These calculated values have been blurred a little, so none is exact

At the approximate HSE06 level, a complex of boron at a silicon site and carbon in place of one silicon atom in 4H-SiC shows a complex binding energy, B_Si(0) + C_Si(0) → B_Si–C_Si(0) of 0.62 eV. At the approximate HSE06 level, Ca on Al's site next to interstitial H in α-Al2O3 shows a binding energy (positive if they attract) (Fermi level at mid-gap) of 0.7 eV. At the approximate HSE06 level, Sn on Si's site next to interstitial Cr in silicon shows a binding energy at E_F = mid-gap of 0.54 eV. At the approximate HSE06 level, As occupying one Ge site and the Ga-on-Ge substitution on neighbouring sites in rutile GeO2 shows a complex binding energy for total charge 0 of 0.45 eV. According to approximate HSE06, an extra F atom between lattice sites as a nearest neighbour of the La_Hf substitutional defect in monoclinic HfO2 (remark: F_i can rearrange into a lower defect) has a complex binding energy with E_F at mid-gap of 0.59 eV. According to approximate HSE06, the C_Ga-Fe_Ga pair in wurtzite GaN has a defect-pair binding energy for C_Ga(+1) + Fe_Ga(0) → C_Ga–Fe_Ga(+1) of -0.36 eV. At the approximate HSE06 level, fluorine substituting for oxygen paired with an oxygen vacancy in rhombohedral LaAlO3 shows a fixed-charge binding energy for F_O(+1) + v_O(+2) → F_O–v_O(+3) of -0.29 eV. According to approximate HSE06, an empty O lattice site and one Ta atom in place of a host Zr atom on neighbouring sites in monoclinic ZrO2 in P21/c has an energy released by the reaction Ta_Zr(0) + v_O(0) → Ta_Zr–v_O(0) of 0.42 eV. At the approximate HSE06 level, the 1NN complex of one F atom in place of a host O atom with one N atom in place of a host O atom in InGaZnO4 in P2/m (an ordered alloy) shows an energy lowering upon pairing, F_O(+1) + N_O(0) → F_O–N_O(+1) of -0.11 eV. According to approximate HSE06, the nearest-neighbour pair of C occupying one O site and a single C atom replacing O in β-Ga2O3 (remark: C_O–C_O(+6) may not be converged; the host may rearrange around C_O–C_O(+6); the host may rearrange around C_O(+2)) has a complex binding energy for total charge +6 of -0.88 eV. According to approximate HSE06, C on N's site next to C on N's site in w-AlN (remark: C_N–C_N(+4) may not be converged; C_N(+5) may not be converged) has a binding energy with the Fermi level at the valence band's top of 1.97 eV. At the approximate HSE06 level, the N_Ge-H_i complex in diamond-cubic Ge shows a binding energy (positive if they attract) (between neutral defects) of 2.39 eV. At the approximate HSE06 level, Sn occupying one In site immediately neighbouring the Ti_In substitutional defect in bixbyite In2O3 in Ia-3 shows a binding energy (positive if they attract) (Fermi level at mid-gap) of -0.48 eV. At the approximate HSE06 level, the Ta-on-Hf substitution and Y at a site normally held by Hf on neighbouring sites in HfZrO4 in Pc (an ordered alloy) (remark: the host may rearrange around Y_Hf(+1)) shows a binding energy evaluated at the host's own trapped hole's level of -0.01 eV. According to approximate HSE06, a nearest-neighbor pair of a zinc atom occupying a gallium site and zinc at a gallium site in zinc-blende GaAs in F-43m has an association energy for Zn_Ga(-1) + Zn_Ga(-1) → Zn_Ga–Zn_Ga(-2) of -0.12 eV. At the approximate HSE06 level, C replacing a Si atom paired with an extra, interstitial H atom in α-quartz SiO2 shows a binding energy (positive if they attract) (Fermi level at mid-gap) of 1.49 eV.